# A fitted model's guesses for possibly hypothetical materials (not calculations)

ML-r²SCAN shifted to the HSE06 gap gives BaTiGeO5 (C2/c) an onset of direct absorption at 10 per μm of 4.76 eV.